# Output of a DFT surrogate for real and hypothetical materials (not simulated directly)

ML-r2SCAN+U gives CoNbF6 in I4/mmm (at 300 K) a monoisotopic lattice thermal conductivity of 2.86 W/(m K). ML-DFT-r2SCAN gives HfO2 covered by crystalline PdW (remark: a learned potential made the glass; this method failed a lab check) an effective work function of 4.32 eV.